Surrogate-model predictions

When W(100) (Im3̄m) covered by V₃S(110) (I4̄2m) is calculated with ML-predicted r2SCAN+rVV10, the work of separation is 5.95 J/m². We ran ML-predicted r2SCAN+rVV10 on CuAl₂(110) (I4/mcm) covered by NiSi₂(111) (Fm3̄m) and found that its work of separation is 2 J/m². We ran ML-predicted r2SCAN+rVV10 on I4/m Nb5Te4(110) on P-421c Pd4S(110) and found that its work of separation is 2.19 J/m². When I4/mmm In(001) on I41/amd YSi2(001) is calculated with ML-predicted r2SCAN+rVV10, the work of separation is 1.3 J/m². When ZnFe₂O₄(100) (Fd3̄m) covered by Pb₂ZrTiO₆(110) (I4mm) [perovskite (100)] is calculated with ML-predicted r2SCAN+rVV10, the work of separation is 2.13 J/m². When CaI₂(0001) (P3̄m1) covered by SrUO₄(011̄2) (R3̄m) is calculated with ML-predicted r2SCAN+rVV10, the work of separation is 0.23 J/m². We ran ML-predicted r2SCAN+rVV10 on YScO₃(100) (Pnma) covered by Ta(110) (Im3̄m) (remark: this method failed a lab check: work of separation) and found that its work of separation is 2.19 J/m². When BiOCl(001) (P4/nmm) covered by LaCu₂(101̄1) (P6/mmm) is calculated with ML-predicted r2SCAN+rVV10 (remark: this method failed a lab check: work of separation), the work of separation is 0.66 J/m².